ML-r2SCAN+rVV10 predicts that Ca5Sn2Sb6 [Pbam] (at 300 K) has an upper cut-off frequency enclosing 50% of the integrated spectral thermal conductivity κ(ω) of 33.0 cm-1. ML-DFT-r2SCAN predicts that NbKSe2 [#194] (evaluated at temperature T = 300 K) has an upper cut-off frequency enclosing 50% of the integrated spectral thermal conductivity κ(ω) of 78.5 cm-1. ML-r2SCAN+rVV10 predicts that CdI2 [P-3m1] (at 300 K) has an upper cut-off frequency enclosing 50% of the integrated spectral thermal conductivity κ(ω) of 29.0 cm-1. ML-DFT-r2SCAN gives KNaPrTaO5 [P4/nmm] (at 300 K) an upper cut-off frequency enclosing 50% of the integrated spectral thermal conductivity κ(ω) of 45.9 cm-1. ML-DFT-r2SCAN gives BiSc2AsSe7 [#2] (evaluated at temperature T = 300 K) an upper cut-off frequency enclosing 50% of the integrated spectral thermal conductivity κ(ω) of 27.2 cm-1. ML-DFT-r2SCAN gives AlCdLaS4 [#74] (evaluated at temperature T = 300 K) an upper cut-off frequency enclosing 50% of the integrated spectral thermal conductivity κ(ω) of 34.3 cm-1. ML-r2SCAN+rVV10 gives Mg2KRbP2 [#99] (evaluated at temperature T = 300 K) an upper cut-off frequency enclosing 50% of the integrated spectral thermal conductivity κ(ω) of 55.3 cm-1. ML-DFT-r2SCAN predicts that Bi2Ba2B4O11 [#2] (evaluated at temperature T = 300 K) has an upper cut-off frequency enclosing 50% of the integrated spectral thermal conductivity κ(ω) of 33.6 cm-1.